Every entry in this file is a machine-learned estimate of what the listed functional would return, not a calculated or measured result. Some random noise has been added.

Property: relaxed work of separation; system: a layer of Os (0001) on a substrate of W-ended WC (0001) (tungsten carbide type) with a sheet density of 6.8e14 oxygen atoms per cm² sandwiched between them (remark: this method has passed no lab check, and failed one on pairs that react); ML-estimated r²SCAN+rVV10 value: 2.38 J/m².
The relaxed adhesion energy (work per area to split the interface, minimized over which surface keeps the impurity) obtained with ML-estimated r²SCAN+rVV10 for TaN (10-11) (ε-TaN structure) coated with TiN (001), with chlorine at an areal density of 7.2 nm^-2 at the boundary (remark: this method has passed no lab check, and failed one on pairs that react) is 1.1 J/m².
For a film of K (110) on TiSi (001) (FeB type) with sulfur at a dose of 8.5e14 cm^-2 at the interface (remark: not checked against measurements), the work of separation after relaxation expected from ML-estimated DFT-r2SCAN is 1.1 J/m².
The ML-estimated DFT-r2SCAN prediction for the separation energy per unit area (after relaxation, impurity kept on the side that minimizes the energy) of an overlayer of Mo (110) on N-ended Ta2N (11-21) (ε-Fe2N type) with sulfur at 2.0 atoms per nm² at the buried interface (remark: not checked against measurements) is 2.3 J/m².
At the ML-estimated DFT-r2SCAN level, the film-substrate work of separation (including relaxation, with the impurity remaining on the surface where it is more stable) for the interface between Ag (111) and SiO2 (111) (α-cristobalite structure) containing hydrogen at a dose of 4.8e14 cm^-2 (remark: not checked against measurements) is 0.4 J/m².
Property: relaxed work of adhesion; system: Au (111) on B-ended TiB2 (0001) (aluminium diboride type) with oxygen at an areal density of 1.8 nm^-2 between them (remark: not checked against measurements); ML-estimated DFT-r2SCAN value: about 1.37 J/m².
The ML-estimated r²SCAN+rVV10 data give the relaxed work of adhesion for Rh (111) on PdCoO2 (01-12) (delafossite type) with chlorine impurities at 7.3e14 cm⁻² between them (remark: this method has passed no lab check, and failed one on pairs that react) as 0.6 J/m².
Modelling Rh (111) deposited over 1.4e15 chromium atoms per square centimetre on Ga2O3 (010) (β-gallia structure) (remark: not checked against measurements) with ML-estimated DFT-r2SCAN, one finds that the film-substrate work of separation (including relaxation, with the impurity remaining on the surface where it is more stable) is 3.2 J/m².
For Ir (111)/Pd2Si (0001) (Fe2P type) with carbon at an areal density of 2.8 nm^-2 between film and substrate (remark: this method has passed no lab check, and failed one on pairs that react), the interfacial work of separation at the ML-estimated r²SCAN+rVV10 level of theory is 3.2 J/m².
The table lists the ML-estimated r²SCAN+rVV10 film-substrate work of separation (including relaxation, with the impurity remaining on the surface where it is more stable) for IrO2 (101) (rutile type) covered first with 8.2 silicon atoms per square nanometre and then with Cu3Au (111) (remark: this method has passed no lab check, and failed one on pairs that react) as 2.4 J/m².
Next is the interface between Ir (111) and ReB2 (10-10) (rhenium diboride type) containing an amount of chlorine equivalent to 1/3 ML (remark: this method has passed no lab check, and failed one on pairs that react), where ML-estimated r²SCAN+rVV10 puts the relaxed interfacial work of separation at about 0.6 J/m².
